The numbers that follow are not calculations or measurements: all are machine-learned estimates of what the specified method would give. Some random noise has been added.

With exchange and correlation described by estimated HSE06, the pair binding energy (neutral charge states, negative if unbound) for C substituting for Ga and Na at an interstitial site on neighbouring sites in InGaAs2 (P-4m2) is about 0.4 eV.
Within the estimated HSE06 approximation, the pair binding energy (neutral charge states, negative if unbound) for a pair of adjacent defects in monolayer MoTe2 comprising In at a site normally held by Te and an adsorbed Ru atom takes the value 1.58 eV.
Q: What is the estimated HSE06 binding energy (neutral pair relative to its separate neutral parts, positive if bound) for the first-neighbour pair formed by Ag substituting for Sn and interstitial C in rutile SnO2? A: 3.85 eV.
The estimated HSE06 functional places the association energy (energy released on pairing, with all species neutral) for the O monovacancy and Mn at an interstitial site on neighbouring sites in β-Ga2O3 at 1.80 eV.
Using estimated HSE06, we find that the defect binding energy (pair and separate parts all uncharged, positive means bound) for the Sr-on-Ga substitution in the first coordination shell of Sb at a site normally held by N in wurtzite GaN is 0.32 eV.
The predicted defect-pair binding energy for Au substituting for Sn and one C atom in place of a host Sn atom in adjacent positions in the SnO (P4/nmm) lattice (remark: all defects neutral), using estimated HSE06, is 0.10 eV.
This section concerns a single As vacancy paired with substitutional Cr on the B site at nearest-neighbour distance in zinc-blende BAs (remark: all defects neutral), whose binding energy in estimated HSE06 is about 2.92 eV.
System: the product of one F atom in an interstitial position falling into a single O vacancy in tetragonal SrTiO3; functional: estimated HSE06; neutral-pair binding energy: 6.0 eV.
The estimated HSE06 data give the pair binding energy (neutral charge states, negative if unbound) for a single Fe atom replacing Si and substitutional Bi on the Si site in adjacent positions in the β-Si3N4 lattice as 4.85 eV.
